ML-r2SCAN+rVV10 predicts that a (10-14) slab of CeI6K2 (R-3, #148) has a surface energy of 0.18 J/m^2.
ML-r2SCAN with HSE06's shift gives amorphous Si49In45Ag6 oxide (remark: a learned potential made the glass; this method failed a lab check) an estimated Tauc gap of 3.46 eV.
ML-r2SCAN gives amorphous Nb64Si27Fe9 oxynitride with 31% N (remark: a learned potential made the glass) a zero-frequency dielectric constant of 19.3.
ML-r2SCAN+rVV10 gives FeLaSr (C2/m, #12) a ħω_p of 1.91 eV.
ML-r2SCAN gives HfZr9Sn2 (P4/mmm) a formation energy of -0.23 eV/atom.
ML-r2SCAN+rVV10 with HSE06 band edges predicts that single-layer WSi2N4 in contact with Cu (111) (remark: this method failed a lab check) has an electron injection barrier of 1.23 eV.
ML-HSE06 + spin-orbit coupling predicts that the InSb/In0.75Al0.25As0.125Sb0.875 heterojunction on a (110) GaSb substrate (remark: this method failed a lab check) has a CBM of In0.75Al0.25As0.125Sb0.875 relative to InSb of 0.18 eV.
ML-r2SCAN predicts that the CrP2/ZnO (000-1) interface has a specific interfacial energy of 0.88 J/m^2.
an ML model of the study of adsorption in HSE06 (starting from r2SCAN's structures) predicts that a (310) slab of C4NbZr4 (I4/m, #87) has an Ead of F using HSE06 of -2.28 eV.
an ML model of a dielectric-dependent hybrid + spin-orbit coupling gives the K0.5Ag0.5TaO3/CaHfO3 heterojunction on a (001) K0.5Ag0.5Ta0.5Nb0.5O3 substrate (remark: this method failed a lab check) a CBM of CaHfO3 relative to K0.5Ag0.5TaO3 of 2.64 eV.
ML-r2SCAN+rVV10 gives S4TaTi (Cmmm, #65) a formation energy of -1.34 eV/atom.
ML-r2SCAN predicts that the RhSi/AlGaSb2 (001) interface has a specific interfacial energy of 0.84 J/m^2.
ML-r2SCAN predicts that Au4Ba3La (P4/mmm, #123) has an estimated band-gap energy of 0.00 eV.
ML-HSE06 gives a (110) slab of Ga7N8Y (Cm, #8) (from the bulk band edges) an ionisation energy of 5.57 eV.
ML-r2SCAN on a learned potential's paths predicts that V_S migration in AgAlHfIrS2 (Cm, #8) (ion charge: -2, path: the easiest) has an Em of 1.81 eV.
ML-r2SCAN gives Cr11Mg2SiTa4 (P-3m1, #164) an estimated band-gap energy of 0.00 eV.
ML-r2SCAN gives NbO16Si7 (P1, #1) an estimated band-gap energy of 1.08 eV.
ML-r2SCAN gives Pr4NS3Br3 (P63mc) a shear elastic modulus of 20.4 GPa.
ML-r2SCAN gives a (10-12) slab of GeO3Zr4 (P6_3/mmc, #194) a work function φ of 3.28 eV.
ML-r2SCAN+rVV10 with HSE06 band edges gives Ho_Cd in As2CdNa2Sr (Pmc2_1, #26) (in the growth that favours it most) (remark: further charges may be stable) a formation energy for EF in the middle of the band gap of 0.69 eV.
ML-r2SCAN with HSE06's shift gives amorphous Si84Zr16 oxynitride with 56% N (remark: a learned potential made the glass; this method failed a lab check) an estimated Tauc gap of 3.72 eV.
ML-r2SCAN+rVV10 with HSE06 band edges gives orthorhombic perovskite-structured LaInO3 (001) with a Na (110) overlayer an electron injection barrier of 0.92 eV.
ML-r2SCAN+rVV10 with HSE06 band edges gives single-layer ZrS2 in contact with Ir (111) (remark: this method failed a lab check) an electron injection barrier of 0.67 eV.
ML-r2SCAN predicts that CaCo2NiO6 (P6_3/m, #176) has a bulk modulus of 129 GPa.